hexagonal Mo6C5 in P63/mmc was studied in ML-r²SCAN, where its size of the spin polarisation at Fermi level equals 2.6 %.
Within ML-DFT-LDA, Hf2Ge in I4/mcm is found to have a Young's modulus of 254 GPa.
An antimony dopant on a selenium site in orthorhombic CdBe2Se3 in Fdd2 was studied in ML-r2SCAN, against HSE06's band edges, where its defect's deepest level, from the nearer band edge equals 1.52 eV.
Within ML-r2SCAN+rVV10, a film of cubic LaPb3(100) on monoclinic CuAl(001) is found to have a contact potential of -0.93 eV.